Machine-learning estimates for materials that may not exist (not first-principles results).

[ML-DFT-r2SCAN] rhombohedral In₃AlSc₈N₁₂ (R3m, no. 160): incompressibility K = 184 GPa